Estimates, from a fitted model

# ML-estimated Debye temperature [K]; ML-estimated heat of formation [eV/atom]; ML-estimated bulk modulus [GPa]
CrBP3: 600 -0.36 120
Ba3ErSb2O9: 400 -2.82 130
Pt0.92Ir0.08: 230 0.06 280
GaAg0.2K0.8Se2: 180 -0.98 24
CeO2Ni3: 370 -1.59 150
Sr3Mg4Ge4: 330 -0.55 47
PrRh2Sb2: 250 -0.89 110
Ti3Bi: 210 -0.29 100
Sn4Zr: 260 -0.37 79
SrDy0.56GeGa0.44: 270 -0.73 53
CrSCl: 300 -1.16 20
Ce2Eu2S7: 280 -2.17 75
Ti3Al0.29Ga0.71: 440 -0.31 110
GdPdSn3: 210 -0.67 76
Ba2Bi: 140 -0.93 26
Cr2.15Co0.3Ni4.7B2: 490 -0.23 230
Sr5La3ClO9: 350 -3.33 80
YFeGe3: 310 -0.49 100
Lu0.67Sc0.33MnSi: 370 -0.64 110
Tb2Ni2GeO7: 490 -2.59 170
Nb3La7: 160 0.02 40
Ce2Ge5Fe3: 310 -0.54 110
Sr3Cr2(SiO4)3: 610 -3.13 150
Ba6Pr2Cr3O18: 300 -2.84 73
Tb2Ni3Sn5: 270 -0.59 100
Y0.4La0.6: 170 -0.06 32
Sn4Pd2Se: 200 -0.45 80
Se2SnTa: 190 -0.74 67
Fm-3m NdZn2Cd: 250 -0.39 67
LaAl0.18Ni4.82: 370 -0.28 140
MnSn6: 210 -0.05 53
NbVTaTiY: 220 -0.03 100